A fitted model's guesses for known or invented materials (not first-principles results)

ML-r²SCAN run on Al2Fe3Hf (P-3m1) finished: absorptive part of the interband relative permittivity at 5 eV = 10.7